Estimates for ideal, clean interfaces

crystal  theory  remark  ideal work of separation [J m-2]
hexagonal Cr2AlC(0001)/orthorhombic GeF2(101) interface  estimated r2SCAN+rVV10  this method failed a lab check: work of separation  1.88
Pm-3m YMg(110) on P-62m TaN(11-20)  estimated r2SCAN+rVV10  -  3.31
monoclinic MoO2(010)/tetragonal Mo5Si3(110) interface  estimated r2SCAN+rVV10  -  2.83
Cmcm InBr(010) on P-4m2 HgCdTe2(100) [zincblende (110)]  estimated r2SCAN+rVV10  -  0.28
hexagonal CaIn2P2(0001)/rhombohedral Al2O3(0001) interface  estimated r2SCAN+rVV10  -  0.91
hexagonal Sc5Ge3(10-10)/tetragonal Zr3GeO8(103) interface  estimated r2SCAN+rVV10  this method failed a lab check: work of separation  3.39
Pd(111) on ZrSi(111)  estimated r2SCAN+rVV10  this method has passed no lab check, and failed one on pairs that react  4.06
Im-3m K(111) on Fm-3m Pd(111)  estimated r2SCAN+rVV10  -  1.65
P21/c Pb2O3(10-1) on Fddd Sc2Te3(001)  estimated r2SCAN+rVV10  -  1.22
I4/mmm TiAl3(101) on Pm-3m PrCd(100)  estimated r2SCAN+rVV10  -  2.6
β′-TaRu(101)/Th3P4-type Th3Sb4(110) interface  estimated r2SCAN+rVV10  this method failed a lab check: work of separation  2.3
R32 Ni3S2(10-11) on Fm-3m VH2(110)  estimated r2SCAN+rVV10  -  2.18
Pm-3m PaIr3(100) on Cmc21 Sr2Nb2O7(010)  estimated r2SCAN+rVV10  this method failed a lab check: work of separation  1.61
fcc Pt(100)/orthorhombic Pd7Se4(010) interface  estimated r2SCAN+rVV10  -  2.74
Fm-3m ScSb(100) on Fd-3m ZrMo2(100)  estimated r2SCAN+rVV10  -  2.34
P42/mnm GeO2(110) on I4/mmm Ba2ZnN2(110)  estimated r2SCAN+rVV10  -  1.03